Properties predicted by machine learning for real and hypothetical materials.

We ran ML-r2SCAN with HSE06's shift on a-Ge9Te81S10 (at.%) (remark: a learned potential made the glass; this method failed a lab check) and found that its estimated Tauc gap is 0.58 eV.

When amorphous Al48Si28La24 oxide is calculated with ML-r2SCAN with HSE06's shift (remark: a learned potential made the glass; this method failed a lab check), the estimated Tauc gap is 6.40 eV.

When a-Al2O3–CaO (46 mol% Al2O3, 54 mol% CaO) is calculated with ML-r2SCAN with HSE06's shift (remark: a learned potential made the glass; this method failed a lab check), the estimated Tauc gap is 5.40 eV.

When a-Ta2O5–TiO2 (69.5 mol% Ta2O5, 30.5 mol% TiO2) is calculated with ML-r2SCAN with HSE06's shift (remark: a learned potential made the glass; this method failed a lab check), the estimated Tauc gap is 4.45 eV.

When amorphous Co82Zn18 oxide is calculated with ML-r2SCAN with HSE06's shift (remark: a learned potential made the glass; this method failed a lab check), the estimated Tauc gap is 3.56 eV.

When amorphous Si78Y16Sn6 oxynitride with 50% N is calculated with ML-r2SCAN with HSE06's shift (remark: a learned potential made the glass; this method failed a lab check), the estimated Tauc gap is 4.30 eV.

We ran ML-r2SCAN with HSE06's shift on amorphous Si74Li26 oxynitride with 40% N (remark: a learned potential made the glass; this method failed a lab check) and found that its estimated Tauc gap is 5.45 eV.

When a-ZrO2–Bi2O3–Nb2O5 (67.5 mol% ZrO2, 16.6 mol% Bi2O3, 15.9 mol% Nb2O5) is calculated with ML-r2SCAN with HSE06's shift (remark: a learned potential made the glass; this method failed a lab check), the estimated Tauc gap is 3.96 eV.